Machine-learning estimates, not calculations

h-BN (P63/mmc), vacancy of N next to interstitial Li | ML-hybrid DFT (HSE06) | E_bind (EF at the VBM, > 0 is attractive): -0.68 eV
wurtzite GaN, Zr(Ga)-Ga(i) complex | ML-estimated hybrid DFT (HSE06) (remark: shallow levels aren't counted) | charge-state transition level (+2/+1) referenced to the VBM: 2.79 eV
Al2O3 (C2/m), diffusion of interstitial F, θ-phase, charge state +1 | ML-estimated DFT (r2SCAN) | migration barrier: 1.35 eV
monoclinic ZrO2 (P21/c), Zn(Zr)-Li(i) complex | ML-predicted hybrid DFT (HSE06) | E_bind (neutral pair from neutral constituents, > 0 is attractive): 4.89 eV
zinc-blende GaAs (F-43m), Be on Ga's site next to interstitial Fe | ML-predicted hybrid DFT (HSE06) | E_bind (neutral pair from neutral constituents, > 0 is attractive): 1.3 eV
CdTe (F-43m), migration of the Ca(Cd)–v(Cd) pair, zinc-blende, charge state -2 | surrogate hybrid DFT (HSE06) | migration barrier: 1.27 eV
c-Si, As(Si)-Mn(i) complex | estimated hybrid DFT (HSE06) | E_bind ((As(Si)-Mn(i))× formed from As(Si)• + Mn(i)× + e⁻, > 0 is attractive): 0.36 eV
wurtzite AlN, Ga(Al)-P(N) complex | ML-predicted hybrid DFT (HSE06) | E_bind ((Ga(Al)-P(N))• formed from Ga(Al)× + P(N)•, > 0 is attractive): 0.19 eV
ordered Hf0.5Zr0.5O2 (Pc), Fe(Zr)-Li(i) complex, ordered alloy | surrogate hybrid DFT (HSE06) (remark: shallow levels aren't counted) | charge-state transition level (−1/−2) referenced to the VBM: 5.01 eV
anatase TiO2 (I41/amd), Ge on Ti's site next to La on Ti's site | estimated hybrid DFT (HSE06) (remark: shallow levels aren't counted) | charge-state transition level (+2/+1) under the CBM: 2.98 eV
Si2N2O (Cmc21), N(O)-Be(i) complex | estimated hybrid DFT (HSE06) | E_bind (neutral pair from neutral constituents, > 0 is attractive): 3.11 eV
wurtzite ZnO, Sc(Zn)-Zn(O) complex | ML-hybrid DFT (HSE06) | E_bind (neutral pair from neutral constituents, > 0 is attractive): 0.37 eV
β-Ga2O3 (C2/m), C on O's site next to Mo on Ga's site | surrogate hybrid DFT (HSE06) | E_bind ((C(O)-Mo(Ga))′ formed from C(O)′ + Mo(Ga)×, > 0 is attractive): 1.1 eV
bixbyite In2O3 (Ia-3), Zn(In)-C(i) complex | surrogate hybrid DFT (HSE06) | E_bind ((Zn(In)-C(i))••• formed from Zn(In)′ + C(i)••••, > 0 is attractive): 3.08 eV
ceria (CeO2), As(O)-Ba(Ce) complex | estimated hybrid DFT (HSE06) | E_bind (neutral pair from neutral constituents, > 0 is attractive): 3.05 eV
rhombohedral LaAlO3 (R-3c), F(O)-Mo(Al) complex | ML-predicted hybrid DFT (HSE06) (remark: shallow levels aren't counted) | charge-state transition level (+1/0) referenced to the VBM: 4.71 eV
Y2O3 (Ia-3), I migration by the vacancy mechanism, bixbyite, on O's site, paired with a vacancy of O, charge +3 | ML-predicted DFT (r2SCAN) | migration barrier: 2.31 eV
beta-Si3N4, Sn(Si)-Y(Si) complex | ML-estimated hybrid DFT (HSE06) | E_bind ((Sn(Si)-Y(Si))• formed from Sn(Si)× + Y(Si)•, > 0 is attractive): 0.2 eV
SiC (P63mc), migration of the Lu(C)–v(C) pair, 4H, charge state +1 | surrogate DFT (r2SCAN) | migration barrier: 5.97 eV
alpha-quartz SiO2 (P3221), Cd on Si's site next to interstitial K | ML-estimated hybrid DFT (HSE06) | E_bind ((Cd(Si)-K(i))• formed from Cd(Si)× + K(i)•, > 0 is attractive): 1.09 eV
alpha-SnO (P4/nmm), La(Sn)-K(i) complex | ML-hybrid DFT (HSE06) | E_bind (neutral pair from neutral constituents, > 0 is attractive): 0.83 eV
Cu2O (Pn-3m), Ag migration by the interstitial mechanism, cuprite, charge +2 | ML-estimated DFT (r2SCAN) | migration barrier: 0.42 eV
BeO (P63mc), Ga migration by the vacancy mechanism, wurtzite, on Be's site, paired with a vacancy of Be, charge -1 | ML-predicted hybrid DFT (HSE06) | migration barrier: 1.97 eV
TaN (P-6m2), migration of the Sn(Ta)–v(Ta) pair, WC-type | estimated DFT (r2SCAN) | migration barrier: 3.58 eV